ML-r²SCAN+rVV10 predicts that glassy Ge₆₂Sb₄Se₁₈S₁₆ (remark: a learned potential made the glass) has a mass density ρm of 4.66 g/cc.
ML-r²SCAN+rVV10 gives glassy 65.6SnO₂-23.3WO₃-7.2In₂O₃-3.9Al₂O₃ (mol%) (remark: a learned potential made the glass) a mass density ρm of 6.47 g/cc.
ML-r²SCAN+rVV10 gives amorphous Ge19Hf6Se75 (remark: a learned potential made the glass) a mass density ρm of 4.44 g/cc.
ML-r²SCAN+rVV10 gives glassy 52.5In₂O₃-14.2Al₂O₃-18.3SnO₂-15GeO₂ (mol%) (remark: a learned potential made the glass) a mass density ρm of 6.13 g/cc.
ML-r²SCAN+rVV10 gives amorphous Hf69Sr22In9 oxide (remark: a learned potential made the glass) a mass density ρm of 8.01 g/cc.
ML-r²SCAN+rVV10 predicts that amorphous Ga43Ge7Se50 (remark: a learned potential made the glass) has a mass density ρm of 4.91 g/cc.
ML-r²SCAN+rVV10 predicts that amorphous Ge11In10Se79 (remark: a learned potential made the glass) has a mass density ρm of 4.55 g/cc.
ML-r²SCAN+rVV10 predicts that glassy As₄₇Te₃₀Se₂₃ (remark: a learned potential made the glass) has a mass density ρm of 4.97 g/cc.